Properties predicted by machine learning for real and hypothetical materials (not first-principles results):

ML-DFT-r2SCAN gives TaVIrPd [Pm] an electron-phonon resistivity at 300 K of 37 μΩ-cm.

ML-DFT-r2SCAN predicts that Pd2Zn4GaSn [P-6m2] has a G-modulus of 37 GPa.

ML-DFT-r2SCAN predicts that As34In8Ge12Te46 glass (remark: a learned potential made the glass) has an ε(0) of 22.

ML-DFT-r2SCAN predicts that an yttrium oxyselenide(001) slab [I4/mmm] has a surface formation energy of 0.9 J/m^2.

ML-r2SCAN+U and HSE06 predicts that BiMn2SnO6 [P1] has an optical dielectric constant of 5.1.

ML-r2SCAN+rVV10 predicts that Sb27As30Ge16Te27 glass (remark: a learned potential made the glass) has a mass density (ρ) of 5.6 g/cc.

ML-DFT-r2SCAN predicts that a largely disordered Zr3Ni gate on amorphous Al2O3 (remark: a learned potential made the glass) has a work of separation W_sep without relaxation of 3.9 J/m^2.

ML-DFT-r2SCAN gives Sr2Si8Rh9Au3 [P-6m2] an E_form of -0.8 eV atom⁻¹.